Approximate values from a learned model

With ML-DFT-r2SCAN, we obtain for ordered Ba0.5Sr0.5Al2S4(110) surface (space group P42/nmc) a VBM depth below vacuum of 4.8 eV.
Calculations on CuPd(110) on a β-gallia-structured Al2O3(100) substrate with ML-r²SCAN+rVV10 (remark: this method failed a lab check) yield a reversible work per unit area to separate the interface into two free surfaces of 0.8 J/m².
With ML-r²SCAN with HSE06 band edges, we obtain for Hf on Y's site in Y6TeO12 (space group R-3) (remark: further charges may be stable) a (0/−) thermodynamic transition level above the valence band edge of 3.8 eV.
Calculations on Sr at infinite dilution in elemental bismuth-II with ML-r²SCAN+rVV10 yield a heat of solution ΔH_sol from the pure element of -1.6 eV.
With ML-DFT-r2SCAN, we obtain for Hf5ZrC6 (space group C2/m) a formation energy from the elements of -1.1 eV/atom.
Calculations on CoRh3(100) surface (space group P4/mmm) with ML-DFT-r2SCAN yield an electron work function of 4.6 eV.
With ML-DFT-HSE06, we obtain for KGdZnAgBO5 (space group P-1) an estimated bandgap of 3.4 eV.
Calculations on SrIr2O6 (space group C2/m) with ML-r²SCAN+U yield an elastic shear modulus of 43 GPa.
Calculations on monolayer PdSe2 on Mg(0001) with ML-r²SCAN+rVV10 yield an unrelaxed interfacial cleavage energy of 3.4 J/m².
Calculations on Rb2Mn2CeSe4 (space group C2/c) with ML-r²SCAN+rVV10 yield an estimated bandgap of 1.0 eV.
Calculations on Ce4TeSeS4O4 (space group P1) with ML-DFT-HSE06 yield an estimated bandgap of 1.1 eV.
With ML-DFT-r2SCAN, we obtain for Sr3Ca2ScIrO13 (space group F-43m) an estimated bandgap of 0.0 eV.
With ML-DFT-r2SCAN, we obtain for Mn3SnNb8O24 (space group P-1) a formation energy from the elements of -2.7 eV/atom.
Calculations on Sr6Ca4Ir2Pt3O23 (space group P-1) with ML-DFT-r2SCAN yield an estimated bandgap of 0.0 eV.
Calculations on Ge0.07As0.17Te0.71S0.05 glass with ML-DFT-r2SCAN (remark: a learned potential made the glass) yield a low-frequency dielectric constant of 28.
Calculations on NiMgSi2As4(100) surface (space group I-4) with ML-DFT-r2SCAN yield an E_surf of 0.7 J/m².
Calculations on Cu3SeS4 (space group Cm) with ML-DFT-r2SCAN yield an average linear thermal expansivity at T = 300 K of 12 ppm/K.
Calculations on RbFr2NpF8 (space group I-4m2) with ML-DFT-HSE06 yield an estimated bandgap of 3.1 eV.
Calculations on FeCoAs2 (space group Pnnm) with ML-DFT-HSE06 yield an estimated bandgap of 0.0 eV.
With ML-DFT-r2SCAN, we obtain for Cu2CdSnS4 (space group I-42m) an average linear thermal expansivity at T = 300 K of 9 ppm/K.
Calculations on Sc3BO6 (space group R-3) with ML-r²SCAN+U and HSE06 yield an ε(0) of 13.
Calculations on C0.27Se0.44S0.29 glass with ML-r²SCAN with HSE06's shift (remark: a learned potential made the glass; this method failed a lab check) yield an estimated Tauc optical gap of 2.1 eV.
With ML-r²SCAN+U, we obtain for ZnMn4O5 (space group P63mc) a formation energy from the elements of -1.9 eV/atom.
With ML-r²SCAN with HSE06 band edges, we obtain for Cl on O's site in CaPtTeO6 (space group P-31c) (remark: further charges may be stable) a (+/0) thermodynamic transition level above the valence band edge of 2.4 eV.